ML estimates for known or invented materials:

Mg3WN4 (#31), Co atom occupying a Mg lattice site (Co_Mg) / ML-r²SCAN with HSE06 band edges (remark: further charges may be stable) / transition level above valence band (0/-1): 3.9 eV
Cu2ZnSiTe4 (#121), N atom occupying a Te lattice site (N_Te) / ML-r²SCAN+rVV10 with HSE06 band edges (remark: further charges may be stable) / transition level above valence band (0/-1): 0.0 eV
KSbF6 (P42/mcm), S on F's site / ML-HSE06 (remark: further charges may be stable) / transition level above valence band (0/-1): 5.8 eV
Dy(IO3)3 (#14), N atom occupying an O lattice site (N_O) / ML-HSE06 (remark: further charges may be stable; 4f levels left out) / transition level above valence band (0/-1): 2.1 eV
Li4Ta3VO12 (#146), vacant Li site (Va_Li) / ML-r²SCAN with HSE06 band edges (remark: further charges may be stable) / transition level above valence band (0/-1): 1.0 eV
Pb3GeO5 (P21), Ga on Ge's site / ML-r²SCAN with HSE06 band edges (remark: further charges may be stable) / transition level above valence band (0/-1): 0.5 eV
Ca2(BO3)Br (#150), Br interstitial (Br_i) / ML-r²SCAN with HSE06 band edges (remark: further charges may be stable) / transition level above valence band (0/-1): 1.9 eV
AgBi2S3Cl (#11), S on the Cl site (S_Cl) / ML-r²SCAN+rVV10 with HSE06 band edges (remark: further charges may be stable) / transition level above valence band (0/-1): 0.0 eV
K3Sn(OH)Cr3·H2O (#2), Al atom occupying a Sn lattice site (Al_Sn) / ML-r²SCAN with HSE06 band edges (remark: further charges may be stable) / transition level above valence band (0/-1): 1.2 eV
WS2 (P63/mmc), N on S's site / ML-r²SCAN (remark: further charges may be stable) / transition level above valence band (0/-1): 0.1 eV
Cs2Zn(H2P2O7)2·2H2O (#2), vacant H site (Va_H) / ML-HSE06 (remark: further charges may be stable) / transition level above valence band (0/-1): 1.6 eV
MgSiO3 (Pm-3m), Br on O's site / ML-r²SCAN with HSE06 band edges (remark: further charges may be stable) / transition level above valence band (0/-1): 5.3 eV
Ag3NbSe2S2 (#35), Ge atom occupying a S lattice site (Ge_S) / ML-DD-RSH-CAM (remark: further charges may be stable) / transition level above valence band (0/-1): 1.9 eV
InFeP2 (#115), Cr atom occupying an In lattice site (Cr_In) / ML-r²SCAN+rVV10 with HSE06 band edges (remark: further charges may be stable) / transition level above valence band (0/-1): 0.9 eV
Na3BO3 (#217), B interstitial (B_i) / ML-r²SCAN with HSE06 band edges (remark: further charges may be stable) / transition level above valence band (0/-1): 4.4 eV
MgCO3 (#167), F atom occupying an O lattice site (F_O) / ML-DD-RSH-CAM (remark: further charges may be stable) / transition level above valence band (0/-1): 7.2 eV
Tl3Ag3Sb2Se4S4 (#31), P atom occupying a Se lattice site (P_Se) / ML-HSE06 (remark: further charges may be stable) / transition level above valence band (0/-1): 0.5 eV
ZnAs2 (#96), O atom occupying an As lattice site (O_As) / ML-HSE06 (remark: further charges may be stable) / transition level above valence band (0/-1): 0.9 eV
BaLaCuTe3 (#63), vacant Te site (Va_Te) / ML-r²SCAN+rVV10 with HSE06 band edges (remark: further charges may be stable) / transition level above valence band (0/-1): 1.4 eV
Tl2HgSe2 (Pbam), Hg vacancy / ML-DD-RSH-CAM (remark: further charges may be stable) / transition level above valence band (0/-1): 0.2 eV
SrB2C2 (#140), vacant Sr site (Va_Sr) / ML-HSE06 (remark: further charges may be stable) / transition level above valence band (0/-1): 0.0 eV
InB3As4 (#215), vacant As site (Va_As) / ML-r²SCAN+rVV10 with HSE06 band edges (remark: further charges may be stable) / transition level above valence band (0/-1): 0.6 eV
SrMg2P2 (#164), Sr on the Mg site (Sr_Mg) / ML-DD-RSH-CAM (remark: further charges may be stable) / transition level above valence band (0/-1): 2.6 eV
Zn2SnO4 (#65), Al atom occupying a Sn lattice site (Al_Sn) / ML-r²SCAN with HSE06 band edges (remark: further charges may be stable) / transition level above valence band (0/-1): 1.1 eV